Surrogate-model predictions

According to ML-predicted r²SCAN, Co diffusing interstitially in zinc-blende GaAs (triply positive) has a migration barrier of 1.09 eV.
According to surrogate HSE, Ga_Zn–C_i in zincite (ZnO) (remark: shallow levels aren't counted) has an ε(2+/3+) − Ev of 0.53 eV.
At the ML-HSE level, F on N's site next to P on Ga's site in wurtzite GaN (space group P63mc) (remark: shallow levels aren't counted) shows an ε(0/2+) − Ev of 2.76 eV.
According to ML-estimated HSE, a defect pair of B replacing Ge and vanadium replacing Ge in zinc-blende SiGe (an ordered alloy) (remark: shallow levels aren't counted) has an ε(2-/0) − Ev of 0.78 eV.
At the ML-estimated HSE level, S on O's site next to W on In's site in bixbyite In2O3 (space group Ia-3) shows a binding energy for neutral pair from neutral constituents (positive means attraction) of -0.03 eV.
At the surrogate HSE level, Be on Zr's site next to S on O's site in monoclinic ZrO2 (space group P21/c) shows a binding energy for Be_Zr^{2-} + S_O^{0} -> (Be_Zr–S_O)^{2-} (positive means attraction) of 1.46 eV.
At the ML-r²SCAN level, vacancy-mediated Re diffusion on the Si sublattice in 4H-SiC (net charge 0) shows a migration barrier of 4.41 eV.
At the ML-HSE level, B_Si–I_O in low quartz (SiO2) (remark: shallow levels aren't counted) shows an ε(2+/3+) − Ev of 0.14 eV.
According to estimated HSE, Se_Si–K_i in diamond cubic Si has a binding energy for Se_Si^{0} + K_i^{1+} + e⁻ -> (Se_Si–K_i)^{0} (positive means attraction) of 0.56 eV.
According to ML-predicted HSE, Sb_Ge–Li_i in Ge-I has a binding energy for Sb_Ge^{1+} + Li_i^{1+} + 2 e⁻ -> (Sb_Ge–Li_i)^{0} (positive means attraction) of -0.08 eV.
According to ML-estimated HSE, Be_Si–Y_Si in β-Si3N4 has a binding energy for neutral pair from neutral constituents (positive means attraction) of 1.77 eV.
At the estimated r²SCAN level, vacancy-mediated Pt diffusion on the Si sublattice in orthorhombic NiSi shows a migration barrier of 1.9 eV.